Machine-learning estimates, not calculations

| Compound | Space group | Case | Functional | Remark | Result |
|---|---|---|---|---|---|
| diamond (carbon) | - | (Si(C)–Cᵢ) defect complex | ML-DFT-HSE06 | - | E_b for (Si(C)–Cᵢ)′ from Si(C)× + Cᵢ′ (positive means attraction) 2.11 eV |
| ordered Hf₀.₅Zr₀.₅O₂ | Pc | (C(Zr)–Fᵢ) defect complex, alloy in an ordered configuration | surrogate DFT-HSE06 | shallow levels aren't counted | trap level E_t − E_v (0/−) 1.34 eV |
| HfO2 | Pca21 | F on O's site next to Lu on Hf's site | estimated DFT-HSE06 | - | E_b for (F(O)–Lu(Hf))′′ from F(O)′ + Lu(Hf)′ (positive means attraction) 0.22 eV |
| baddeleyite (zirconium dioxide) | - | (W(Zr)–Kᵢ) defect complex | ML-predicted DFT-HSE06 | shallow levels aren't counted | trap depth E_c − E_t (2+/+) 1.9 eV |
| corundum (aluminum oxide) | - | (Fe(Al)–Li(Al)) defect complex | ML-DFT-HSE06 | - | E_b for (Fe(Al)–Li(Al))′ from Fe(Al)× + Li(Al)′ (positive means attraction) 0.94 eV |
| zinc-blende SiGe | F-43m | interstitial Fe next to interstitial Mn, an ordered alloy | ML-predicted DFT-HSE06 | - | E_b for (Feᵢ–Mnᵢ)•• from Feᵢ• + Mnᵢ• (positive means attraction) 0.24 eV |
| wurtzite gallium(III) nitride | - | (Cl(N)–Gaᵢ) defect complex | estimated DFT-HSE06 | - | E_b for neutral pair from neutral constituents (positive means attraction) 0.68 eV |
| w-aluminum nitride | - | (P(N)–S(N)) defect complex | estimated DFT-HSE06 | shallow levels aren't counted | trap level E_t − E_v (+/0) 5.22 eV |
| hexagonal lanthana | P3̄m1 | (Ta(La)–W(La)) defect complex | surrogate DFT-HSE06 | - | E_b for neutral pair from neutral constituents (positive means attraction) 0.99 eV |
| 2H-molybdenum disulphide | P6₃/mmc | (Cl(S)–F(S)) defect complex | ML-DFT-HSE06 | shallow levels aren't counted | trap level E_t − E_v (+/0) 0.62 eV |
| h-BN | P63/mmc | Ga on B's site next to Mo on B's site | ML-predicted DFT-HSE06 | shallow levels aren't counted | trap level E_t − E_v (3+/2+) 0.43 eV |
| 4H-SiC | P63mc | Cl on C's site next to O on C's site | estimated DFT-HSE06 | - | E_b for (Cl(C)–O(C))•• from Cl(C)• + O(C)• (positive means attraction) 1.03 eV |
| zincblende zinc sulphide | - | (Al(Zn)–Cᵢ) defect complex | estimated DFT-HSE06 | shallow levels aren't counted | trap depth E_c − E_t (0/−) 1.26 eV |
| zinc-blende GaAs | F-43m | Ag on Ga's site next to interstitial Fe | surrogate DFT-HSE06 | shallow levels aren't counted | trap level E_t − E_v (0/−) 0.41 eV |
| alpha-quartz silicon dioxide | P3₂21 | (Liᵢ–Naᵢ) defect complex | ML-predicted DFT-HSE06 | - | E_b for E_F at the CBM (positive means attraction) 0.17 eV |
| ZnTe | F-43m | Mo migration by the interstitial mechanism, zinc-blende, charge +2 | ML-predicted DFT-HSE06 | - | migration barrier 1.1 eV |